| compound | space group | theory | reflectance (λ = 550 nm) [%] |
|---|---|---|---|
| ZrMo2O7 | P-1 | ML-DFT-r2SCAN | 16.8 |
| Y2MgIr2 | Immm | ML-DFT-r2SCAN | 45.9 |
| SrMn4Ge6 | I-42m | ML-DFT-r2SCAN | 52.4 |
| SiIn4 | I4/mmm | ML-DFT-r2SCAN | 83.1 |
| Au3Sc2Sb | Cmcm | ML-DFT-r2SCAN | 52.0 |
| Sc18Sn2Sb6AsP9 | Pnma | ML-r2SCAN+rVV10 | 42.9 |
| Sc3Ti4 | P63/m | ML-DFT-r2SCAN | 56.7 |
| BaMg3Pb2 | C2/m | ML-DFT-r2SCAN | 56.8 |